amorphous C48H26Si19N7 at 2.179 g/cm³ | ML-r²SCAN+rVV10 (remark: a learned potential made the glass) | elastic modulus 149 GPa
CsBa2Sr2ScSb6 in C2 | ML-r²SCAN+rVV10 | heat of formation -1.05 eV/atom
junction between Ca0.5Pb0.5TiO3 and K0.5Na0.5TaO3 grown on Sr0.5Pb0.5SnO3(001) | an ML model of a dielectric-dependent hybrid + SOC (remark: this method failed a lab check) | valence band offset of Ca0.5Pb0.5TiO3 with respect to K0.5Na0.5TaO3 1.11 eV
non-crystalline (Bi0.78Sc0.22)2O3 | ML-DFT-r2SCAN (remark: a learned potential made the glass) | ε(0) 24.4
FrLiZnS2 in I-4m2, Li_i diffusion, ion charge: 3, path: the easiest | ML-r²SCAN+rVV10 on a learned potential's paths | activation barrier for hopping 0.40 eV
SiB3Pb2CN3O7 in P21 | ML-DFT-r2SCAN | static k value 11.4
InAlS3 in Cmc21, In on Al's site | ML-r²SCAN+rVV10 with HSE06 band edges (remark: further charges may be stable) | (0/+) defect level above the top of the valence band 0.16 eV
junction between InAs and InPSb (Sb content 31.25%) grown on InP0.6875Sb0.3125(001) | ML-HSE06 + SOC (remark: this method failed a lab check) | valence band offset of InAs with respect to InP0.6875Sb0.3125 -0.13 eV
junction between Al0.875Ga0.125As0.625P0.375 and AlAsSb (Sb content 12.5%) grown on GaAs0.375P0.625(001) | ML-HSE06 + SOC (remark: this method failed a lab check) | conduction band offset of AlAs0.875Sb0.125 with respect to Al0.875Ga0.125As0.625P0.375 -0.10 eV
Mg2HgSe3 in Cmc2_1 | ML-DFT-r2SCAN | high-frequency dielectric constant 5.46
Ag2In2Se3S in C2, Tb on Ag's site, in the growth that favours it most | ML-r²SCAN+rVV10 with HSE06 band edges (remark: further charges may be stable) | defect formation energy with E_F halfway between the VBM and CBM 1.88 eV
junction between InGaAs (In content 56.25%) and Al0.6875Ga0.3125As0.375Sb0.625 grown on Al0.9375Ga0.0625Sb(001) | ML-HSE06 + SOC (remark: this method failed a lab check) | conduction band offset of Al0.6875Ga0.3125As0.375Sb0.625 with respect to In0.5625Ga0.4375As 1.10 eV
In0.1875Ga0.8125As0.5625P0.4375/In0.625Al0.125Ga0.25As0.25P0.75 on GaP(001) | ML-HSE06 + SOC (remark: this method failed a lab check) | valence band offset of In0.1875Ga0.8125As0.5625P0.4375 with respect to In0.625Al0.125Ga0.25As0.25P0.75 0.13 eV
YPtAu2 in I-4m2 | ML-DFT-r2SCAN | compression modulus 142 GPa
Mg4Ge5Te2S18 in C2/m | ML-DFT-r2SCAN | estimated electronic band gap 1.80 eV
Co(0001) on Pd2Si(10−11) | ML-r²SCAN+rVV10 (remark: this method failed a lab check) | reversible work per unit area to separate the interface into two free surfaces 3.10 J m-2